Estimates, from a fitted model

Columns: ML-estimated band gap [electron-volts]; ML-estimated enthalpy of formation [eV atom⁻¹]; ML-estimated highest phonon frequency [cm⁻¹]; ML-estimated volume per atom [Å³]; ML-estimated static dielectric constant
NaGaS2 | 3.55 -1.18 390 22.3 9.0
NaScTl2I6 | 2.42 -1.13 210 39.1 11.8
Ba2.13Sr0.87Ir2O7 | 0.19 -2.10 690 14.79 23.1
Sn2PF | 0.73 -0.97 320 22.0 25.8
copper strontium tin selenide (SrCu2SnSe4) | 1.59 -0.82 250 25.1 12.9
BaCu1.92Ag0.08Se2 | 1.67 -1.01 210 21.8 16.6
LiB3P2O10 | 8.39 -2.61 1500 10.36 5.2
Li0.59Cu1.41ZnSnS4 (I-4, No. 82) | 1.68 -0.72 420 20.2 9.9
CdSiPbS4 | 2.51 -0.73 540 23.3 25.0
La0.47Dy0.53VO4 | 3.45 -3.16 900 14.06 12.1
Ca0.75Sr0.25SnO3 (Pbam) | 4.49 -2.61 730 12.51 16.0
Bi2S2.8Se0.2 | 1.12 -0.31 290 25.3 82
CaAl6O10 | 6.94 -3.49 920 11.65 8.8
H3Na0.1Li0.9Ir2O6 | 0.82 -1.10 1800 9.07 12.4
BaNdAgS3 | 2.49 -1.87 270 25.1 14.5
Sc0.25In0.75BrO | 3.54 -1.94 650 21.4 10.4